# Surrogate-model predictions for possibly hypothetical materials (not simulated directly)

Crystal & Space group & Method & Polaron mass for holes [m_0] \\
\hline
Ga$_2$Se$_6$Zn$_3$ & R3 & ML-r²SCAN & 1.2 \\
AuSbSi & P2$_1$/c & ML-r²SCAN & 0.19 \\
As$_3$Cd$_2$Ge$_2$Sb & C2 & ML-r²SCAN & 0.15 \\
Ca$_2$MgO$_3$ & Cc & ML-r²SCAN & 9 \\
C$_{34}$H$_{22}$F$_4$ & P-1 & ML-r²SCAN & 4 \\
La$_2$S$_6$Se$_2$TeY$_4$ & P6$_3$mc & ML-r2SCAN+rVV10 and r2SCAN & 1.1 \\
CdMg$_5$N$_9$Ti$_3$Y & P-1 & ML-r²SCAN & 1.9 \\
NbH$_4$C$_8$O$_6$ & P-1 & ML-r2SCAN+rVV10 and r2SCAN & 10 \\
BeSnAsP & Cc & ML-r²SCAN & 0.26 \\
Mg$_5$P$_4$Zn & Pmmn & ML-r²SCAN & 0.7 \\
B$_5$H$_{10}$K & Fm-3m & ML-r2SCAN+rVV10 and r2SCAN & 11 \\
As$_7$Ba$_2$Br & P2$_1$/m & ML-r2SCAN+rVV10 and r2SCAN & 1.1 \\
MgO$_4$Zn$_3$ & I-42m & ML-r²SCAN & 3.3 \\
C$_{11}$H$_{13}$BrO & P2$_1$ & ML-r²SCAN & 9 \\
CrN$_4$Sr$_3$ & Pmn2$_1$ & ML-r²SCAN & 4 \\
Ca$_2$LuO$_{18}$Sb$_4$Y$_3$ & P2$_1$/c & ML-r²SCAN & 11 \\